{"formula": "Sr(111) on BeO(10−10) (wurtzite structure)", "xc": "ML-r2SCAN+rVV10", "remark": "this method failed a lab check", "ideal work of separation [J/m^2]": 0.56}
{"formula": "amorphous Si77B18C5 at 2.264 g/cm³", "xc": "ML-r2SCAN+rVV10", "remark": "a learned potential made the glass", "E-modulus [GPa]": 123}
{"formula": "DyOSi3", "sg": "P21/m, no. 11", "xc": "ML-r2SCAN0", "formation energy per atom [eV per atom]": -1.43}
{"formula": "F-43m ZnTe(110) on I-42d CuInS2(110)", "xc": "ML-r2SCAN+rVV10 with HSE06 band edges", "VBO (ZnTe − CuInS2) [eV]": 0.23}
{"formula": "bismuth telluride monolayer contacted by Ta2Se", "xc": "ML-r2SCAN+rVV10", "unrelaxed work of separation W_sep [J/m^2]": 0.30}
{"formula": "melt-quenched amorphous Bi2O3–La2O3 (60 mol% Bi2O3, 40 mol% La2O3)", "xc": "ML-r2SCAN+rVV10", "remark": "a learned potential made the glass", "E-modulus [GPa]": 47.9}
{"formula": "Ga4GePt5", "sg": "P4/mmm, no. 123", "xc": "ML-r2SCAN", "plasma energy ħω_p [eV]": 6.55}
{"formula": "rhodium(111) coating on indium oxide (11−20) (corundum structure)", "xc": "ML-r2SCAN+rVV10 with HSE06 band edges", "barrier height Φ_Bn [eV]": -0.15}